| Compound | Space group | Case | Theory | Remark | Result |
|---|---|---|---|---|---|
| orthorhombic Ta5CuC2 | Immm | - | ML-r2SCAN meta-GGA | - | bulk modulus 236 GPa |
| orthorhombic Ca2Ge (100) on monoclinic SrBi2O4 (100) | - | - | ML-r²SCAN+rVV10 with HSE06 band edges | - | valence offset (film less substrate) 3.37 eV |
| B3 MgS | - | Zn substituting for Mg (Zn_Mg), defect formation energy minimized over growth conditions | ML-r²SCAN with HSE06 band edges | further charges may be stable | formation energy with Fermi level in mid gap 0.13 eV |
| ThNi2Sn2 | P4/nmm | - | ML-r2SCAN meta-GGA | - | formation energy -0.53 eV/atom |
| monoclinic Sc3CH3F8 | Cm | - | ML-r2SCAN meta-GGA | - | electronic permittivity 2.55 |
| monoclinic VB3 | C2/m | - | ML-r2SCAN meta-GGA | - | resistivity at 300 K 13.8 μΩ cm |
| cubic Ni3Ga2GeO8 | P2_13 | - | ML-r²SCAN+U | - | hole mass 7.7 m_e |
| monoclinic V6Mo3Ru | P2_1/m | - | ML-r2SCAN meta-GGA | - | bulk modulus 236 GPa |
| Pd2As on an InP (001) substrate | - | - | ML-r²SCAN with HSE06 band edges | this method failed a lab check | electron barrier 0.45 eV |
| amorphous Fe52Co22B14P12 | - | - | ML-r2SCAN meta-GGA | a learned potential made the glass; the modulus is about 15% above a fully relaxed glass's | Young's modulus 165 GPa |
| TiTe on a GaAs (110) substrate | - | - | ML-r2SCAN meta-GGA | - | interface energy 0.22 J/m² |
| monoclinic Ba(CeS3)2·H2S(010) surface | C2/c | - | ML-r2SCAN meta-GGA | - | ionization potential 4.68 eV |
| amorphous Ga52Se48 | - | - | ML-r²SCAN+D3 | a learned potential made the glass | estimated gap without tail states 1.94 eV |
| rhombohedral Sc(SH)S | R3m | - | ML-r²SCAN+rVV10 | - | hole mass 0.82 m_e |
| amorphous 27.4Al2O3-47.1BaO-19.1SiO2-6.4CaO (mol%) | - | - | ML-r²SCAN with HSE06's shift | a learned potential made the glass; this method failed a lab check | estimated Tauc gap 5.39 eV |
| monoclinic K2CaPbO4 | P2/c | Ca monovacancy (V_Ca), defect formation energy minimized over growth conditions | ML-r²SCAN+rVV10 with HSE06 band edges | further charges may be stable | formation energy with Fermi level in mid gap 3.11 eV |